Estimates for ideal, clean interfaces

P42/mnm CrO2(101) on Pnma PdSi(101)
functional: ML-r²SCAN+rVV10
ideal work of separation: 1.83 J m-2

hexagonal Ru(0001)/orthorhombic CsO(011) interface
functional: ML-r²SCAN+rVV10
remark: this method failed a lab check: work of separation
ideal work of separation: 0.61 J m-2

P6/mmm YCu5(11-21) on P63/mmc Zr(0001)
functional: ML-r²SCAN+rVV10
ideal work of separation: 3.32 J m-2

RuAl(110) in contact with N-terminated Ta2N(−12−11)
functional: ML-r²SCAN+rVV10
remark: this method has passed no lab check, and failed one on pairs that react
ideal work of separation: 3.98 J m-2

orthorhombic ScGe2(021)/cubic FeCo(110) interface
functional: ML-r²SCAN+rVV10
ideal work of separation: 3.11 J m-2

tetragonal NbIr(101)/orthorhombic BeSiN2(100) interface
functional: ML-r²SCAN+rVV10
remark: this method failed a lab check: work of separation
ideal work of separation: 3.99 J m-2

Fe(110) on V-ended V3Si(111) (A15 structure)
functional: ML-r²SCAN+rVV10
remark: this method has passed no lab check, and failed one on pairs that react
ideal work of separation: 4.95 J m-2

hexagonal VB2(10-12)/tetragonal PdHg(101) interface
functional: ML-r²SCAN+rVV10
ideal work of separation: 2.67 J m-2

TiO2(112) (I41/amd)/tetragonal Cu2ZnGeS4(001) interface
functional: ML-r²SCAN+rVV10
ideal work of separation: 0.53 J m-2

monoclinic Nb6C5(110)/cubic LaRh2(100) interface
functional: ML-r²SCAN+rVV10
ideal work of separation: 3.63 J m-2

orthorhombic W2C(101)/tetragonal MgSiAs2(100) interface
functional: ML-r²SCAN+rVV10
remark: this method failed a lab check: work of separation
ideal work of separation: 3.23 J m-2

cubic BaS(100)/rhombohedral NaRhO2(10-14) interface
functional: ML-r²SCAN+rVV10
ideal work of separation: 0.77 J m-2

hexagonal Hf(0001)/rhombohedral B13C2(0001) interface
functional: ML-r²SCAN+rVV10
ideal work of separation: 5.24 J m-2

F-43m ZnTe(111)A on P63/mmc BN(0001)
functional: ML-r²SCAN+rVV10
ideal work of separation: 0.27 J m-2

P-3m1 PtSe2(0001) on Fm-3m Ni(111)
functional: ML-r²SCAN+rVV10
ideal work of separation: 1.98 J m-2

cubic LuIr2(100)/cubic Ra(100) interface
functional: ML-r²SCAN+rVV10
ideal work of separation: 2.48 J m-2

hexagonal Lu(10-10)/cubic HoRh(110) interface
functional: ML-r²SCAN+rVV10
ideal work of separation: 2.84 J m-2

tetragonal Zr3Si(110)/monoclinic Ni3Sn4(100) interface
functional: ML-r²SCAN+rVV10
ideal work of separation: 3.52 J m-2

P63/mmc Zr(10-11) on I4/mmm Ba2PbO4(001)
functional: ML-r²SCAN+rVV10
remark: this method failed a lab check: work of separation
ideal work of separation: 3.98 J m-2

Fd-3m HfMo2(110) on Pnnm In4Te3(010)
functional: ML-r²SCAN+rVV10
remark: this method failed a lab check: work of separation
ideal work of separation: 1.96 J m-2

tetragonal Nb3Si(100)/orthorhombic BaPd(111) interface
functional: ML-r²SCAN+rVV10
ideal work of separation: 2.06 J m-2

R-3m NaErS2(10-14) on P42/mmc PtS(101)
functional: ML-r²SCAN+rVV10
ideal work of separation: 0.76 J m-2

Pb(111) on AlF3(11−20) (rhombohedral trifluoride structure)
functional: ML-r²SCAN+rVV10
remark: this method failed a lab check: a work of adhesion's change between two substrates
ideal work of separation: 0.24 J m-2

orthorhombic BaTiO3(010)/cubic RbMnF3(100) interface
functional: ML-r²SCAN+rVV10
ideal work of separation: 1.17 J m-2

cubic YPt3(100)/cubic RuTe2(100) interface
functional: ML-r²SCAN+rVV10
remark: this method failed a lab check: work of separation
ideal work of separation: 2.22 J m-2

orthorhombic AlO2H(100)/monoclinic ZrO2(110) interface
functional: ML-r²SCAN+rVV10
ideal work of separation: 1.03 J m-2

hexagonal MoC(11-20)/orthorhombic Ag3PS4(010) interface
functional: ML-r²SCAN+rVV10
remark: this method failed a lab check: work of separation
ideal work of separation: 1.93 J m-2

cubic ZnS(110)/cubic LiI(110) interface
functional: ML-r²SCAN+rVV10
ideal work of separation: 0.29 J m-2

Fm-3m Al(110) on P4/mbm Nb3B2(110)
functional: ML-r²SCAN+rVV10
ideal work of separation: 3.82 J m-2

Ga(010) in contact with α-cristobalite-structured SiO2(001)
functional: ML-r²SCAN+rVV10
remark: this method failed a lab check: a work of adhesion's change between two substrates
ideal work of separation: 1.6 J m-2

hexagonal BaAgSb(10-10)/orthorhombic Ag2GeO3(010) interface
functional: ML-r²SCAN+rVV10
ideal work of separation: 2 J m-2

cubic Pt(111)/orthorhombic TiGe2(111) interface
functional: ML-r²SCAN+rVV10
ideal work of separation: 3.63 J m-2